These calculated values have been blurred a little, so none is exact

When N on Si's site next to interstitial C in c-Si is calculated with approximate HSE06, the transition level above valence band (+1/0) is 0.84 eV.
When substitutional C on the O site adjacent to interstitial F in α-quartz SiO2 is calculated with approximate HSE06 (remark: C_O–F_i can rearrange into a lower defect; F_i can rearrange into a lower defect), the binding energy with the Fermi level at mid-gap is 2.67 eV.
When Si on Hf's site next to Zr on Hf's site in HfO2 (Pca21) is calculated with approximate HSE06, the reaction energy gain for Si_Hf(-2) + Zr_Hf(0) → Si_Hf–Zr_Hf(-2) is -0.26 eV.
We ran approximate HSE06 on Ca at a site normally held by Al and Ge on the Al sublattice side by side in α-Al2O3 (R-3c) and found that its fixed-charge binding energy (q = +1) is 0.66 eV.
When N occupying one O site adjacent to substitutional Nb on the Sn site in rutile SnO2 (P42/mnm) is calculated with approximate HSE06, the transition level above valence band (+1/0) is 1.44 eV.
We ran approximate r2SCAN on interstitial Pd diffusion in LiTaO3 (R3c) (rhombohedral, charge +2, unpaired electrons: 2) (remark: If the spin changes on the way, to 0 unpaired electrons, the barrier in r2SCAN could be as low as 1.75 eV; If the spin changes on the way, to 0 unpaired electrons, the barrier in HSE06 could be as low as 1.71 eV) and found that its kinetic barrier to long-range diffusion (in all three dimensions) is 1.88 eV.
When a vacant O site beside Li on the Zn site in InGaZnO4 (P2/m) (an ordered alloy) is calculated with approximate HSE06, the pair binding energy at total charge +1 is 0.39 eV.
We ran approximate HSE06 on the nearest-neighbour pair of Si occupying one C site and interstitial C in C (Fd-3m) and found that its binding energy (positive if they attract) (Fermi level at mid-gap) is 1.15 eV.